Values estimated by a neural network for known or invented materials.

When Ba2Tm2O5 (space group Ima2, #46) is calculated with ML-HSE, the sub-bandgap reflectance is 0.094.

When LiLa5AgBi5S16 (space group R3m, #160) is calculated with ML-HSE, the sub-bandgap reflectance is 0.217.

We ran ML-HSE on Cs3Ga2(NH2)9 (space group R-3c, #167) and found that its sub-bandgap reflectance is 0.0614.

When Li2AgSb (space group F-43m, #216) is calculated with ML-HSE, the sub-bandgap reflectance is 0.336.

When SrMg4Te5 (space group C2/m, #12) is calculated with ML-r²SCAN, the sub-bandgap reflectance is 0.202.

We ran ML-r²SCAN on K3AsO4 (space group R3c, #161) and found that its sub-bandgap reflectance is 0.0479.

We ran ML-HSE on AgTl(BF4)2 (space group P-3, #147) and found that its sub-bandgap reflectance is 0.0352.

We ran ML-HSE on Nd4V3AsO16 (space group P-1) and found that its sub-bandgap reflectance is 0.105.

We ran ML-HSE on BaNa2MgV2O8 (space group P-3, #147) and found that its sub-bandgap reflectance is 0.081.

We ran ML-r²SCAN and r²SCAN+rVV10 on GaF2 (space group Pnna) and found that its sub-bandgap reflectance is 0.0643.

We ran ML-r²SCAN on Cu2ZnSr2S5 (space group Cm, #8) and found that its sub-bandgap reflectance is 0.217.

We ran ML-HSE on Na2AgSb (space group F-43m, #216) and found that its sub-bandgap reflectance is 0.331.

When Zn2(YO3)(OH) (space group P2_1, #4) is calculated with ML-HSE, the sub-bandgap reflectance is 0.083.

We ran ML-HSE on RaSnTeO6 (space group P312, #149) and found that its sub-bandgap reflectance is 0.077.

When langasite-type Sr3Al3TaSi2O14 is calculated with ML-r²SCAN, the sub-bandgap reflectance is 0.073.

When Sr5Ta4O15 (space group P-3m1, #164) is calculated with ML-r²SCAN, the sub-bandgap reflectance is 0.119.

When BeGeB2N4 (space group I-42m, #121) is calculated with ML-HSE, the sub-bandgap reflectance is 0.138.

When CaFe3O(SeO4)3 (space group P2_1/m, #11) is calculated with ML-HSE, the sub-bandgap reflectance is 0.106.

We ran ML-HSE on YBiW2O9 (space group C2/c, #15) and found that its sub-bandgap reflectance is 0.124.

We ran ML-r²SCAN and r²SCAN+rVV10 on MgCd2ZnTe4 (space group I-4, #82) and found that its sub-bandgap reflectance is 0.198.

When LaInS3 (space group P6_3/mmc, #194) is calculated with ML-r²SCAN, the sub-bandgap reflectance is 0.191.

When NaTi2(AsO4)3 (space group R-3c) is calculated with ML-r²SCAN, the sub-bandgap reflectance is 0.098.

We ran ML-HSE on Ag2MgGeSe4 (space group I-4, #82) and found that its sub-bandgap reflectance is 0.187.

When C11H11N3 (space group C2, #5) is calculated with ML-r²SCAN, the sub-bandgap reflectance is 0.078.